Estimates only: a machine-learned model predicted what each named method would give, and no value below is a calculation or measurement. Some random noise has been added.

Note on a vacancy–cadmium defect pair (V_O–Cd_Ga) in IGZO (P2/m, monoclinic, ordered alloy phase): E_bind (isolated defects minus complex) for neutral defects with ML-predicted hybrid DFT (HSE06) is 2.78 eV.
Result for the Ta_i defect where Pt2Si (ThH2 type) meets Si(110) (remark: an idealized interface), ML-predicted DFT (r2SCAN) level, segregation energy per dopant atom: -1.62 eV.
We report the ML-predicted hybrid DFT (HSE06) complex binding energy (neutral defects, energy cost of separating the pair) for the vacancy–Se complex (V_O–Se_O) in anatase TiO2 (I41/amd) as 0.34 eV.
The ML-predicted r2SCAN+rVV10 functional places the relaxed separation work (lower of the values for leaving the impurity on the film or on the substrate) for Ti2N(111) (anti-rutile structure) covered first with 5.5 atoms/nm² of oxygen and then with Ta(110) (remark: this method has passed no lab check, and failed one on pairs that react) at 2.6 J/m^2.
Using ML-predicted r2SCAN+rVV10, we find that the film-substrate work of separation (including relaxation, with the impurity remaining on the surface where it is more stable) for Sr(111) on W2B(101) (CuAl2 structure) with oxygen at 11.5 atoms per nm² trapped beneath the film (remark: this method has passed no lab check, and failed one on pairs that react) is 2.8 J/m^2.
Estimated binding energy Eb (> 0 is attractive) for neutral defects for Ru_Ge-Se_Si in zincblende Si0.5Ge0.5 (ordered alloy phase) (ML-predicted hybrid DFT (HSE06)): 1.72 eV.
For reference, the ML-predicted DFT (r2SCAN) relaxed separation energy per unit area for W(110) on LaScO3(100) (orthorhombic perovskite structure) with nitrogen impurities at 1.3e15 cm⁻² between them (remark: not checked against measurements) is 0.1 J/m^2.
For the binding energy for neutral pair from neutral constituents (> 0 is attractive) of As on Ge's site next to interstitial Hf in zinc-blende SiGe (F-43m, an ordered alloy), ML-predicted hybrid DFT (HSE06) yields 0.1 eV.
The short answer is that the ML-predicted r2SCAN+rVV10 impurity-modified work of separation for W(110) in contact with B-terminated ScB2(11-21) (aluminium diboride structure) across an interface containing hydrogen at an areal density of 3.6 nm^-2 (remark: this method has passed no lab check, and failed one on pairs that react) is 4.4 J/m^2.
Note on the Se-Co pair (Se$_{Ge}$–Co$_{i}$) in α-Ge: pair binding energy (isolated defects minus complex) for neutral defects with ML-predicted hybrid DFT (HSE06) is about 1.09 eV.
Question: For Hf on Ce's site next to Se on O's site in ceria (CeO2) (Fm-3m), what is the pairing energy for neutral defects (energy cost of separating the pair) in ML-predicted hybrid DFT (HSE06)? Answer: about 0.3 eV.
We consider a vacancy of Ge next to Br on Ge's site in zinc-blende SiGe (F-43m, an ordered alloy), for which the ML-predicted hybrid DFT (HSE06) binding energy of the complex (neutral pair from neutral constituents, energy released on pairing) is 2.8 eV.
The ML-predicted DFT (r2SCAN) number for the segregation energy (best interface site versus semiconductor bulk, negative values favour pile-up) of substitutional zinc sitting between the V3Si (A15) film and the Ge(001) surface (remark: an idealized interface) is -1.4 eV.
The entry for Mn on Ge's site next to Y on Ge's site in diamond-cubic Ge (Fd-3m) records the ML-predicted hybrid DFT (HSE06) binding energy (positive if they attract) (between neutral defects) as about 1.83 eV.
